Estimates, from a fitted model

At ambient conditions the ML-estimated index of refraction of Co₃B₇ClS₁₃ is 2.61. The ML-estimated refractive index of SmMgAsO₅ has a value of 1.8.